Estimated by a model fitted to DFT

{"formula": "B2 NdCd (110)/orthorhombic ScSi (001)", "xc": "surrogate r2SCAN+rVV10", "work of separation [J/m²]": 1.91}
{"formula": "hexagonal Hf2S (10-10)/tetragonal MgF2 (110)", "xc": "surrogate r2SCAN+rVV10", "remark": "this method failed a lab check: work of separation", "work of separation [J/m²]": 0.48}
{"formula": "hexagonal BaAg5 (0001)/413 MAX phase AlTi4N3 (0001)", "xc": "surrogate r2SCAN+rVV10", "work of separation [J/m²]": 3.12}
{"formula": "P-3m1 MgAl2C2(10-11) on Fm-3m NaF(100)", "xc": "surrogate r2SCAN+rVV10", "work of separation [J/m²]": 1.04}
{"formula": "cubic CdTe (100)/tetragonal MnF2 (110)", "xc": "surrogate r2SCAN+rVV10", "work of separation [J/m²]": 0.48}
{"formula": "hexagonal Si3N4 (11-20)/high-temperature BaSiO3 (001)", "xc": "surrogate r2SCAN+rVV10", "work of separation [J/m²]": 2.23}
{"formula": "cubic LaNi2 (110)/hexagonal MnBi (10-10)", "xc": "surrogate r2SCAN+rVV10", "work of separation [J/m²]": 1.96}
{"formula": "monoclinic CuAl (10-1)/α-Al (100)", "xc": "surrogate r2SCAN+rVV10", "work of separation [J/m²]": 2.15}
{"formula": "Pm-3m YPd3(111) on Pmmn TaNi3(100)", "xc": "surrogate r2SCAN+rVV10", "work of separation [J/m²]": 3.81}
{"formula": "Li(110) on HfO2(001) (tetragonal zirconia structure)", "xc": "surrogate r2SCAN+rVV10", "remark": "this method failed a lab check: a work of adhesion's change between two substrates", "work of separation [J/m²]": 1.41}
{"formula": "monoclinic CuAl (001)/Cu3Au-type NbIr3 (100)", "xc": "surrogate r2SCAN+rVV10", "work of separation [J/m²]": 5.82}
{"formula": "P6/mmm TiB2(0001) on P63/mmc Ru2B3(10-11)", "xc": "surrogate r2SCAN+rVV10", "work of separation [J/m²]": 6.3}
{"formula": "cubic PrH2 (111)/hexagonal PdTe (10-10)", "xc": "surrogate r2SCAN+rVV10", "work of separation [J/m²]": 1.37}
{"formula": "α-W (111)/tetragonal BaMoO4 (001)", "xc": "surrogate r2SCAN+rVV10", "remark": "this method failed a lab check: work of separation", "work of separation [J/m²]": 1.97}
{"formula": "NaCl-type NdTe (100)/cubic Cu3Au (111)", "xc": "surrogate r2SCAN+rVV10", "work of separation [J/m²]": 1.52}
{"formula": "orthorhombic CaTi2O4 (010)/orthorhombic Cu2CdGeS4 (110)", "xc": "surrogate r2SCAN+rVV10", "remark": "this method failed a lab check: work of separation", "work of separation [J/m²]": 1.67}